Estimates for ideal, clean interfaces

D022 NbGa3 (112)/monoclinic In6S7 (001) stack; surrogate r2SCAN+rVV10 (remark: this method failed a lab check: work of separation); work of separation 1 J/m²
monoclinic Pd7Se2 (001)/orthorhombic Ag2SO4 (011) stack; surrogate r2SCAN+rVV10 (remark: this method failed a lab check: work of separation); work of separation 1.3 J/m²
cubic ThN (100)/rhombohedral ZnPtF6 (01-12) stack; surrogate r2SCAN+rVV10 (remark: this method failed a lab check: work of separation); work of separation 5.5 J/m²
P63/mmc Cd(0001) on P63/mmc NiAs(10-11); surrogate r2SCAN+rVV10; work of separation 1.7 J/m²